Q: What does ML-r2SCAN give for BaCr2Te4(10-1) surface in P2_1/c, monoclinic?
A: The IP is 4.29 eV.

Q: What does ML-r2SCAN+rVV10 with HSE06 band edges give for P_Se in Ag2HgSnTeSe3 in Cm, monoclinic (remark: further charges may be stable)?
A: The (0/-) charge transition level above the VBM is 0.14 eV.

Task: estimate the ML-r2SCAN result for Nb5PdAu4 in P4/mmm, tetragonal.
Answer: shear modulus of elasticity 66 GPa

Q: What does an ML model of a dielectric-dependent hybrid + spin-orbit coupling give for β-Al0.75Ga1.25O3/β-AlIn0.5Ga0.5O3 on β-Al0.25In0.25Ga1.5O3(−201) (remark: this method failed a lab check)?
A: The CBO (second layer relative to the first layer) is -0.18 eV.

Task: estimate the ML-r2SCAN+rVV10 result for double-layer Mg3Ge4O10(OH)2 (remark: this method failed a lab check).
Answer: work of separation 0.316 J/m^2

Q: What does ML-r2SCAN give for UCoGe5 in P4/mmm, tetragonal?
A: The E_form is -0.16 eV per atom.

Q: What does ML-r2SCAN give for La2O3AuBa4 in P-4m2, tetragonal?
A: The estimated Eg is 0.00 eV.

Task: estimate the ML-r2SCAN result for BaBCuTiO6 in Pmma, orthorhombic.
Answer: E_form -2.50 eV per atom

Q: What does an ML model of a dielectric-dependent hybrid + spin-orbit coupling give for KTa0.5Nb0.5O3/Ba0.5Pb0.5HfO3 on BaZrO3(001) (remark: this method failed a lab check)?
A: The CBO (second layer relative to the first layer) is 1.61 eV.

Q: What does ML-r2SCAN give for SrGa2Te4 in Fddd, orthorhombic?
A: The E_form is -0.88 eV per atom.

Task: estimate the ML-r2SCAN result for a film of Ti2AlC on α-Ga2O3(0001).
Answer: interfacial energy γ -4.25 J/m^2

Q: What does ML-r2SCAN give for NbHf in P63/mmc?
A: The ρ(300 K) is 49 micro-ohm cm.

Q: What does ML-r2SCAN give for GeRhF in P2_1/c, monoclinic (remark: without LO-TO splitting)?
A: The highest phonon wavenumber at q = 0 (without LO–TO splitting) is 410 cm-1.

Q: What does ML-r2SCAN+rVV10 give for KTlIn2TeSe3(201) surface in P4/mbm, tetragonal?
A: The specific surface energy is 0.41 J/m^2.

Task: estimate the ML-r2SCAN result for In2ReB4ClO11 in P1.
Answer: E_form -2.08 eV per atom

Q: What does ML-r2SCAN give for SbSe(10-11) surface in P-6m2, hexagonal?
A: The specific surface energy is 0.10 J/m^2.